Estimates for ideal, clean interfaces

Q: What does ML-r2SCAN+rVV10 give for GeO2(10-11) [P3_121] with a V2GaC(0001) [P6_3/mmc] overlayer (remark: this method failed a lab check: work of separation)?
A: The work per unit area to separate the interface into two free surfaces is 3.6 J m-2.

Task: estimate the ML-r2SCAN+rVV10 result for C2/m TaSb2(20-1) on Cmcm ZrGe2(010).
Answer: work per unit area to separate the interface into two free surfaces 1.9 J m-2

Task: estimate the ML-r2SCAN+rVV10 result for Zr3AlN(001) [Cmcm] with an YPd3(110) [Pm-3m] overlayer.
Answer: work per unit area to separate the interface into two free surfaces 3.9 J m-2

Q: What does ML-r2SCAN+rVV10 give for NdCd(110) [Pm-3m] with a PdCoO2(01-12) [R-3m] overlayer?
A: The work per unit area to separate the interface into two free surfaces is 3 J m-2.

Q: What does ML-r2SCAN+rVV10 give for Fm-3m Co2MnGe(110) on Fd-3m CoCr2O4(110) (remark: this method failed a lab check: work of separation)?
A: The work per unit area to separate the interface into two free surfaces is 2.1 J m-2.

Task: estimate the ML-r2SCAN+rVV10 result for CdSnAs2(101) [I-42d] with a TiB2(10-11) [P6/mmm] overlayer (remark: this method failed a lab check: work of separation).
Answer: work per unit area to separate the interface into two free surfaces 1.3 J m-2

Q: What does ML-r2SCAN+rVV10 give for PrN(100) [Fm-3m] with an AlN(11-20) [P6_3mc] overlayer?
A: The work per unit area to separate the interface into two free surfaces is 2.5 J m-2.

Task: estimate the ML-r2SCAN+rVV10 result for the interface between Ni(111) and NiGe(111) (remark: this method has passed no lab check, and failed one on pairs that react).
Answer: reversible work per unit area to separate the interface into two free surfaces 3.5 J m-2

Task: estimate the ML-r2SCAN+rVV10 result for Fe(100) [Im-3m] with a ThP(100) [Fm-3m] overlayer.
Answer: work per unit area to separate the interface into two free surfaces 3.6 J m-2

Task: estimate the ML-r2SCAN+rVV10 result for Bi2Al4O9(001) [Pbam] with a ZrO2(001) [P4_2/nmc] overlayer.
Answer: work per unit area to separate the interface into two free surfaces 0.6 J m-2

Task: estimate the ML-r2SCAN+rVV10 result for SiC(110) [F-43m] with a CdP2(100) [Pna2_1] overlayer.
Answer: work per unit area to separate the interface into two free surfaces 1.3 J m-2

Task: estimate the ML-r2SCAN+rVV10 result for ZrRu(111) [Pm-3m] with a LaNi2(111) [Fd-3m] overlayer.
Answer: work per unit area to separate the interface into two free surfaces 3.2 J m-2

Task: estimate the ML-r2SCAN+rVV10 result for BaZrO3(100) [Pm-3m] with a ZrTe3(001) [P2_1/m] overlayer (remark: this method failed a lab check: work of separation).
Answer: work per unit area to separate the interface into two free surfaces 0.5 J m-2

Task: estimate the ML-r2SCAN+rVV10 result for NdHg(110) [Pm-3m] with a Zr3Ge(100) [P4_2/n] overlayer.
Answer: work per unit area to separate the interface into two free surfaces 2.5 J m-2

Task: estimate the ML-r2SCAN+rVV10 result for AlInAs2(001) [P-4m2] [zincblende (100)] with a Co2FeAl(110) [Fm-3m] overlayer (remark: this method failed a lab check: work of separation).
Answer: work per unit area to separate the interface into two free surfaces 1.8 J m-2

Task: estimate the ML-r2SCAN+rVV10 result for Fm-3m Ir(110) on Pnnm OsSb2(101) (remark: this method failed a lab check: work of separation).
Answer: work per unit area to separate the interface into two free surfaces 3.4 J m-2